Estimated by a model fitted to DFT

1. Ce(111) on VB(101) (CrB structure): estimated r²SCAN+rVV10 (remark: this method has passed no lab check, and failed one on pairs that react) interfacial cleavage energy 3.4 J/m²
2. Ag(001)/TaN(10−11) (ε-TaN type) interface: estimated r²SCAN+rVV10 (remark: this method has passed no lab check, and failed one on pairs that react) interfacial cleavage energy 2 J/m²
3. Cd(0001)/Si3N4(10−10) (β-silicon nitride type) interface: estimated r²SCAN+rVV10 (remark: this method failed its lab check) interfacial cleavage energy 0.8 J/m²
4. I4/mmm BaO2(001) on I4/mmm Ba2SnO4(001): estimated r²SCAN+rVV10 work of separation (WoS) 0.5 J/m²
5. Mo3Al2C(100)/YCu5(10-10) stack: estimated r²SCAN+rVV10 work of separation (WoS) 3.4 J/m²
6. P63mc CdSe(0001)A on P-3m1 SrMg2Bi2(0001): estimated r²SCAN+rVV10 work of separation (WoS) 0.7 J/m²
7. PtTe2(0001)/BaSiO3(001) stack: estimated r²SCAN+rVV10 (remark: this method failed a lab check: work of separation) work of separation (WoS) 0.3 J/m²
8. W(110)/C40-type VSi2(11−21) interface: estimated r²SCAN+rVV10 (remark: this method has passed no lab check, and failed one on pairs that react) interfacial cleavage energy 4.8 J/m²
9. Ni2Si(100)/YF3(101) stack: estimated r²SCAN+rVV10 (remark: this method failed a lab check: work of separation) work of separation (WoS) 0.6 J/m²
10. Na(100)/Zr3Al3C5(0001) stack: estimated r²SCAN+rVV10 work of separation (WoS) 1 J/m²
11. Y2C(0001)/HfGe2(001) stack: estimated r²SCAN+rVV10 work of separation (WoS) 2.4 J/m²
12. NdGaO3(001)/MoO3(100) stack: estimated r²SCAN+rVV10 work of separation (WoS) 0.8 J/m²